Machine-learning estimates

Ag2CdGeSe4 in I-42m, (001) surface, from the bulk band edges / ML-r²SCAN+rVV10 / ionization potential (IP): 5.10 eV
Ba1 Cr1 F2 O3(001) surface in P2_1/m, from the bulk band edges / ML-r2SCAN / ionization potential (IP): 7.96 eV
Na2 S1(111) surface in Fm-3m, from the bulk band edges / ML-HSE06 / ionization potential (IP): 4.54 eV
K1 N1 O3(10-14) surface in R-3c, from the bulk band edges / ML-r2SCAN / ionization potential (IP): 6.50 eV
Ca2 Cd1 Ge2 O7(001) surface in P-42_1m, from the bulk band edges / ML-r2SCAN / ionization potential (IP): 4.22 eV
TiBaTeO6 in P312, (0001) surface, from the bulk band edges / ML-r2SCAN / ionization potential (IP): 4.57 eV
C2 Cu1 N2 S2(001) surface in P-1, from the bulk band edges / ML-r²SCAN+rVV10 / ionization potential (IP): 6.30 eV
Ca1 Cu1 O3 S1 Sc1 Sr1(103) surface in P4/nmm, from the bulk band edges / ML-HSE06 / ionization potential (IP): 3.96 eV
Cd1 Ga1 Sb1 Se4(110) surface in I-4, from the bulk band edges / ML-HSE06 / ionization potential (IP): 5.99 eV
Ca2 O4 Zr1(012) surface in P2_1/c, from the bulk band edges / ML-HSE06 / ionization potential (IP): 6.26 eV
NaPuSeS in R3m, (11-20) surface, from the bulk band edges / ML-HSE06 / ionization potential (IP): 4.71 eV
Ca1 F5 Sc1(011) surface in P2_1/c, from the bulk band edges / ML-HSE06 / ionization potential (IP): 10.33 eV
ordered In0.5GaAl0.5O3(110) surface in Pna2_1, from the bulk band edges / ML-HSE06 / ionization potential (IP): 8.37 eV
CaGeF6 in P312, (2-1-12) surface, from the bulk band edges / ML-HSE06 / ionization potential (IP): 11.55 eV
Bi1 Ge1 K1 S4(10-2) surface in P2_1/c, from the bulk band edges / ML-HSE06 / ionization potential (IP): 5.86 eV
F6 Rb2 Ti1(10-10) surface in P-3m1, from the bulk band edges / ML-HSE06 / ionization potential (IP): 8.83 eV
Ga2 Ge1 O5(120) surface in Pnnm, from the bulk band edges / ML-r2SCAN / ionization potential (IP): 8.72 eV
BiAl2Se4 in P4/nnc, (100) surface, from the bulk band edges / ML-HSE06 / ionization potential (IP): 6.81 eV
Ga1 H8 Li1 N4(110) surface in P2_1/c, from the bulk band edges / ML-r2SCAN / ionization potential (IP): 5.24 eV
Al1 Ni1 S7 Sc3(11-20) surface in P6_3, from the bulk band edges / ML-HSE06 / ionization potential (IP): 5.94 eV
ordered GeSe0.5Te0.5(103) surface in P2_1/m, from the bulk band edges / ML-HSE06 / ionization potential (IP): 4.79 eV
As1 Bi2 Se2(100) surface in C2/m, from the bulk band edges / ML-HSE06 / ionization potential (IP): 5.03 eV
Ce2ZnZr5N10 in Cm, (001) surface, from the bulk band edges / ML-r2SCAN / ionization potential (IP): 4.83 eV
Ag1 S2 Y1(0001) surface in R-3m, from the bulk band edges / ML-HSE06 / ionization potential (IP): 5.31 eV
Ca1 Ge2 O5(011) surface in C2/c, from the bulk band edges / ML-HSE06 / ionization potential (IP): 7.79 eV
Fe3 Ir1 Se6(010) surface in P2_1/c, from the bulk band edges / ML-r2SCAN / ionization potential (IP): 5.41 eV
C8H12Br2O(02-1) surface in P-1, from the bulk band edges / ML-HSE06 / ionization potential (IP): 6.27 eV
double perovskite Sr2AlNbO6(111) surface, from the bulk band edges / ML-HSE06 / ionization potential (IP): 5.27 eV
Fe2 Ra1 S3(10-11) surface in P-3m1, from the bulk band edges / ML-r²SCAN+rVV10 / ionization potential (IP): 4.31 eV
Br1 N3 Pr6 S4(120) surface in Pnma, from the bulk band edges / ML-HSE06 (remark: 4f levels left out) / ionization potential (IP): 5.00 eV
Na2TiGeO5 in P4/nmm, (100) surface, from the bulk band edges / ML-r2SCAN / ionization potential (IP): 6.02 eV
CdSe in P3121, (10-12) surface, from the bulk band edges / ML-r2SCAN / ionization potential (IP): 5.89 eV